compound, symmetry, case, method, remark, result
CaSc2O4 (001)/ErNiSb (110) junction, -, -, ML-r2SCAN+rVV10, this method failed a lab check, interface separation energy 1.32 J/m^2
Na2MgSnS4, I-4, "Sn and Mg on each other's sites, charge: 0", ML-r2SCAN+rVV10, -, formation energy of a pair of neighbouring anti-site defects 1.46 eV
amorphous Ti64Ni29Si7 oxide, -, -, ML-r2SCAN+rVV10, a learned potential made the glass, elastic modulus 117 GPa
α-Cr, -, La at infinite dilution, ML-r2SCAN, -, enthalpy of dissolution of the solute from its elemental form 4.81 eV